| Crystal | Symmetry | Method | Largest longitudinal open-circuit electric field per unit uniaxial stress [mV m/N] |
|---|---|---|---|
| RbScTaVP2O11 | P21 | ML-r²SCAN+U and HSE06 | 28 |
| trigonal MnCuZrF6 | P312, #149 | ML-r²SCAN+U and HSE06 | 55 |
| orthorhombic C2H6KN4Te4P | Fdd2, #43 | ML-r²SCAN+rVV10 and r²SCAN | 102 |
| cubic Cr4InCoS8 | F-43m, #216 | ML-r²SCAN and PBEsol+U | 14 |
| MgHfV2O8 | I-4m2 | ML-r²SCAN | 3 |
| hexagonal SnAgDy3S7 | P63, #173 | ML-r²SCAN | 107 |
| trigonal LaScMnF6 | P312, #149 | ML-r²SCAN+U and HSE06 | 48 |
| HgZnTe2 | P-4m2 | ML-r²SCAN | 12 |
| rhombohedral Cd4Se3S | R3m, #160 | ML-r²SCAN | 68 |
| monoclinic Al4BaO7 | Pc, #7 | ML-r²SCAN+rVV10 and r²SCAN | 123 |
| HgScAsSe | P3m1 | ML-r²SCAN+rVV10 and r²SCAN | 49 |
| orthorhombic Ga3LaCaO7 | Cmm2, #35 | ML-r²SCAN | 41 |
| monoclinic SnCrRbO4 | Pm, #6 | ML-r²SCAN+U and HSE06 | 29 |
| trigonal Ga2AlMg3Na3F18 | P321, #150 | ML-r²SCAN | 20 |
| orthorhombic Al5As3Se3 | Pmm2, #25 | ML-r²SCAN | 28 |
| monoclinic PdNi2Ta3Lu3O16 | P21, #4 | ML-r²SCAN+U and HSE06 | 22 |
| Te2Sn2As3P | C2 | ML-r²SCAN | 85 |
| In3NaF7 | P1 | ML-r²SCAN+rVV10 and r²SCAN | 145 |
| orthorhombic GaBaSeN | Pca21, #29 | ML-r²SCAN | 22 |
| Ca2SnTe4 | Ama2 | ML-r²SCAN+rVV10 and r²SCAN | 175 |
| monoclinic InZn3AgS5 | P21, #4 | ML-r²SCAN+rVV10 and r²SCAN | 52 |
| orthorhombic ScBiO4 | Pnc2, #30 | ML-r²SCAN+U and HSE06 | 40 |
| SrCaLaNbO6 | Pc | ML-r²SCAN | 12 |
| monoclinic Li3AlO8C | Cm, #8 | ML-r²SCAN | 127 |